# Predictions of a model fitted to DFT for possibly hypothetical materials (not calculations)

Calculations on La₃NbCu₃Si₆Ir in P3m1, No. 156 with ML-r²SCAN yield an electron-phonon resistivity at 300 K of 54 micro-ohm cm.
With ML-r²SCAN+rVV10, we obtain for amorphous 38.1Ta₂O₅-19.5B₂O₃-30.5SiO₂-11.9Nb₂O₅ (mol%) (remark: a learned potential made the glass) a density (d) of 5.0 g/cm^3.